# Values estimated by a neural network for real and hypothetical materials (not simulated directly)

Calculations on a β-(Al0.75In0.25)2O3/β-Al0.75In0.25GaO3 heterostructure on β-Ga2O3(−201) with an ML model of a dielectric-dependent hybrid+SOC (remark: this method failed a lab check) yield a ΔEv (β-Al1.5In0.5O3 relative to β-Al0.75In0.25GaO3) of -0.1 eV.

Calculations on an AgTaO3/KTaO3 heterostructure on KNbO3(001) with an ML model of a dielectric-dependent hybrid+SOC (remark: this method failed a lab check) yield a ΔEv (AgTaO3 relative to KTaO3) of 0.6 eV.